1. monoclinic NaTmZnWO6 (P21, #4): ML-r2SCAN meta-GGA G 65 GPa
2. Fm-3m TiN(100) on P63mc GaN(0001)B, fit 4: ML-r2SCAN+rVV10 with HSE06 band edges (remark: this method failed a lab check) n-type Schottky barrier height 0.67 eV
3. Th2TcAl3 (P63/mmc): ML-r2SCAN meta-GGA predicted band-gap energy 0.00 eV
4. monoclinic SrCdB2O5 (C2/c, #15), (100)-oriented surface: ML-r2SCAN meta-GGA surface energy σ 0.65 J m⁻²
5. orthorhombic Sr3ScInSb4 (Pnnm, #58), scandium vacancy hopping, ion charge: 2, path: the easiest: ML-r2SCAN on a learned potential's paths migration energy barrier 1.42 eV
6. monoclinic Na3ErTe3 (P21/m, #11), (101)-oriented surface: ML-r2SCAN meta-GGA surface energy σ 0.29 J m⁻²
7. ZrSiSe(001) (P4/nmm)/LuNbO4(010) (C2/c) contact: ML-r2SCAN+rVV10 with HSE06 band edges (remark: this method failed a lab check) n-type Schottky barrier height 1.27 eV
8. tetragonal AgIr4Au2 (I4/mmm, #139): ML-r2SCAN meta-GGA bulk modulus 219 GPa